Values estimated by a neural network for materials that may not exist (not first-principles results).

With ML-r2SCAN+rVV10, we obtain for the tetragonal EuPd₄Pb (001) surface (I4/mcm, #140) a work function Φ of 4.1 eV.
Calculations on the (0001) surface of Sn2S3 (R-3m) with ML-r2SCAN+rVV10 yield a work function Φ of 5.3 eV.
Calculations on the rhombohedral CrOs₂Rh₂ (01-18) surface (R-3m, #166) with ML-r²SCAN yield a work function Φ of 4.8 eV.
Calculations on the rhombohedral LiB₂C₂ (10-14) surface (R-3m, #166) with ML-r²SCAN yield a work function Φ of 4.9 eV.
With ML-r2SCAN+rVV10, we obtain for the (0001) surface of NaSiZr3 (R-3m) a work function Φ of 2.8 eV.
Calculations on the tetragonal La₂MgPd₅ (100) surface (I4mm, #107) with ML-r²SCAN yield a work function Φ of 3.5 eV.
With ML-r2SCAN+rVV10, we obtain for the orthorhombic La₂HfTaRe₂Ag (111) surface (Pmm2, #25) a work function Φ of 3.2 eV.
Calculations on the orthorhombic Ca₉YbMg₃Cu₇C (100) surface (Pmm2, #25) with ML-r²SCAN yield a work function Φ of 2.9 eV.